Ce<sub>2</sub>H<sub>2</sub>TeSe (space group #164) / ML-r2SCAN / hole effective mass m<sub>p</sub>* 11 m_e
Nb<sub>5</sub>SrRb<sub>3</sub>S<sub>3</sub>O<sub>24</sub> (space group #74) / ML-r2SCAN / hole effective mass m<sub>p</sub>* 7 m_e
PbAl<sub>3</sub>Ac<sub>3</sub>Li<sub>6</sub>S<sub>13</sub> (space group #15) / ML-HSE06 with spin-orbit coupling where it matters, averaged at 300 K, over all directions / average hole effective mass (HSE06) 1.4 m_e
NpBa<sub>2</sub>Se<sub>2</sub>S<sub>2</sub> (space group #139) / ML-r²SCAN+rVV10 / hole effective mass m<sub>p</sub>* 1.1 m_e
Ba2NiO5 (space group I4mm) / ML-r2SCAN / hole effective mass m<sub>p</sub>* 3 m_e
ThCr<sub>2</sub>NaO<sub>8</sub> (space group #119) / ML-r²SCAN+U / hole effective mass m<sub>p</sub>* 6 m_e
SnNAsSe (space group #160) / ML-r²SCAN+rVV10 / hole effective mass m<sub>p</sub>* 0.5 m_e
Co<sub>4</sub>Tl<sub>3</sub>Pa<sub>2</sub>Cs<sub>3</sub>O<sub>12</sub> (space group #12) / ML-r²SCAN+U / hole effective mass m<sub>p</sub>* 6 m_e
HgZnK<sub>4</sub>Br<sub>4</sub>Cl<sub>4</sub> (space group #156) / ML-r²SCAN+rVV10 / hole effective mass m<sub>p</sub>* 3 m_e
triclinic terbium copper oxide Tb3CuO6 (space group P-1, triclinic) / ML-HSE06 with spin-orbit coupling where it matters, averaged at 300 K, over all directions / average hole effective mass (HSE06) 1.8 m_e
Ga<sub>2</sub>Rb<sub>3</sub>F<sub>9</sub> (space group #194) / ML-r2SCAN / hole effective mass m<sub>p</sub>* 22 m_e
NiNaRbAs<sub>2</sub> (space group #63) / ML-r²SCAN+rVV10 / hole effective mass m<sub>p</sub>* 1.2 m_e
FrAgCa<sub>2</sub>F<sub>8</sub> (space group #199) / ML-r2SCAN / hole effective mass m<sub>p</sub>* 18 m_e
Rb6SnCl8 (space group R-3) / ML-r²SCAN+rVV10 / hole effective mass m<sub>p</sub>* 21 m_e
SrNiC2O6 (space group C2/c) / ML-r²SCAN+U / hole effective mass m<sub>p</sub>* 4 m_e
AlBN2 (space group I-42d) / ML-r2SCAN / hole effective mass m<sub>p</sub>* 0.9 m_e
CdAg<sub>2</sub>GeTe<sub>4</sub> (space group #31) / ML-r²SCAN+rVV10, averaged at 300 K / average hole effective mass 0.5 m_e
Rb<sub>2</sub>GePb<sub>2</sub>WS<sub>8</sub> (space group #2) / ML-r²SCAN+rVV10 / hole effective mass m<sub>p</sub>* 2.9 m_e
C10H4O9Ca2 (space group C2/c) / ML-r²SCAN+rVV10 / hole effective mass m<sub>p</sub>* 8 m_e
AgNaCsP (space group #11) / ML-r²SCAN+rVV10 / hole effective mass m<sub>p</sub>* 1.5 m_e
Ag<sub>5</sub>FeF<sub>8</sub> (space group #119) / ML-r2SCAN / hole effective mass m<sub>p</sub>* 5 m_e
Pt<sub>3</sub>FeKS<sub>8</sub> (space group #8) / ML-r2SCAN / hole effective mass m<sub>p</sub>* 3.1 m_e
NaZrTaPtSe6 (space group P-3) / ML-r²SCAN+rVV10 / hole effective mass m<sub>p</sub>* 0.9 m_e
Ge<sub>4</sub>Pt<sub>3</sub>PbS<sub>9</sub>O<sub>6</sub> (space group #5) / ML-r2SCAN / hole effective mass m<sub>p</sub>* 2.1 m_e
TaON (space group #1) / ML-r2SCAN / hole effective mass m<sub>p</sub>* 2.0 m_e
ordered IrTe<sub>0.5</sub>S<sub>1.5</sub> (space group #62) / ML-r²SCAN+rVV10 / hole effective mass m<sub>p</sub>* 0.9 m_e
Rh<sub>2</sub>MnNa<sub>2</sub>Se<sub>6</sub> (space group #12) / ML-r2SCAN / hole effective mass m<sub>p</sub>* 1.6 m_e
C5H9N2O8Y (space group C2221) / ML-r²SCAN+rVV10 / hole effective mass m<sub>p</sub>* 6 m_e
C<sub>19</sub>H<sub>10</sub>IF<sub>3</sub>O (space group #2) / ML-r²SCAN+rVV10 / hole effective mass m<sub>p</sub>* 8 m_e
K3PtI (space group P-6m2) / ML-r²SCAN+rVV10 / hole effective mass m<sub>p</sub>* 6 m_e
Nd<sub>2</sub>Ca<sub>7</sub>Se<sub>5</sub>N<sub>8</sub> (space group #6) / ML-r2SCAN / hole effective mass m<sub>p</sub>* 1.5 m_e
SbGaTe (space group #198) / ML-HSE06 with spin-orbit coupling where it matters, averaged at 300 K, over all directions / average hole effective mass (HSE06) 0.29 m_e